Estimates, from a fitted model

# ML-estimated high-frequency dielectric constant
F$_{21}$Fe$_3$KMn$_7$, 2.16
Be$_{0.41}$Cd$_{0.59}$Te, 7.1
O$_{11}$SnTe$_3$, 4.11
Ag$_3$S$_4$Ta, 4.76
F$_{29}$Fe$_6$Sc$_3$Sr, 2.27
Dy2C2O7, 3.26
CdGeAsP, 11.4
GeNb4O8, 8.9
Al$_{0.63}$In$_{0.37}$N, 4.81
Zn$_{0.06}$Mg$_{0.94}$S, 5.0
AgVGeO5 [Pnma], 4.49
Br$_3$N, 4.66
Y2Te2O9, 3.75
AgH, 7.6
Ca$_3$O$_7$Ti$_2$, 4.73
FeHI$_4$, 5.1